Compound  Space group  Theory  Phonon contribution to the Helmholtz free energy (T = 600 K) [meV atom⁻¹]
SrRh2(N2O7)2  P-1  ML-DFT-r2SCAN  0
Hf5MgSb3  P63/mcm  ML-DFT-r2SCAN  -187
Ta₄Li₂N  Fd3̄m  ML-DFT-r2SCAN  -97
ZnSnAlS₄  Imma  ML-DFT-r2SCAN  -123
Ta₄Co₂N  Fd3̄m  ML-DFT-r2SCAN  -126
Ra₅Ge₂O₉  P321  ML-DFT-r2SCAN  -127
Be(NO₃)₂·4H₂O  I4̄2d  ML-DFT-r2SCAN  106
BaSF  C2/m  ML-DFT-r2SCAN  -157
Sr₉Hf₂Zn₂As₁₀  P1  ML-r2SCAN+rVV10  -197
Ca₃GaGeSbO₅  Pnma  ML-r2SCAN+rVV10  -82
Mg₅BeCdTeSe₆  C2/m  ML-DFT-r2SCAN  -156
C₄H₈Cl₂CoSr₂  C2/c  ML-r2SCAN+rVV10  82
As₄Te₃Se₃  P3̄  ML-r2SCAN+rVV10  -215
AgSrCr₄Se₈  F4̄3m  ML-DFT-r2SCAN  -171
Na2Li4In3Ni3F21  P21/c  ML-r2SCAN+U  -82
Mg₂Tl₂Cr₃As₂O₁₄  P2₁2₁2₁  ML-DFT-r2SCAN  -52